Approximate values from a learned model for materials that may not exist (not simulated directly):

tetragonal ZnW₂Ta₃ (P4/mmm, tetragonal)
functional: ML-DFT (r2SCAN)
shear modulus: 78 GPa

cubic Ga₂Sr₈Ni₃Y₃ (Pm-3m, cubic)
functional: ML-DFT (r2SCAN)
shear modulus: 16.6 GPa